Machine-learning estimates, not calculations

formula & functional & remark & work of separation [J/m²] \\
\hline
zirconium(0001)–tantalum nitride (10$\bar{1}$0) (tungsten carbide structure) interface & ML-predicted r2SCAN+rVV10 & this method has passed no lab check, and failed one on pairs that react & 4.1 \\
V$_{3}$B$_{2}$(110) deposited on lanthanum bromide (10$\bar{1}$0) & ML-predicted r2SCAN+rVV10 & this method failed a lab check: work of separation & 1.2 \\
Pnnm PtO2(100) on Pbam Bi2Al4O9(100) & ML-predicted r2SCAN+rVV10 & - & 0.6 \\
Gd$_{2}$BiO$_{2}$(101) deposited on tantalum carbide (100) & ML-predicted r2SCAN+rVV10 & - & 1.4 \\
MgAg(100) deposited on molybdenum monocarbide (10$\bar{1}$0) & ML-predicted r2SCAN+rVV10 & - & 2.9 \\
Im-3m Cr(110) on Pnma Cr3C2(001) & ML-predicted r2SCAN+rVV10 & - & 5.1 \\
Ga(010) on ZrN(110) (rock salt structure) & ML-predicted r2SCAN+rVV10 & this method has passed no lab check, and failed one on pairs that react & 2.4 \\
LiPd(10$\bar{1}$1) deposited on niobium diantimonide (001) & ML-predicted r2SCAN+rVV10 & - & 2.2 \\